Approximate values from a learned model (not calculations)

| Formula | Symmetry | Theory | Shear modulus [GPa] |
|---|---|---|---|
| tetragonal Ag2SrWO4 | P4/mmm | ML-r2SCAN | 39 |
| tetragonal Co3Ni4 | I4/mmm | ML-r2SCAN | 110 |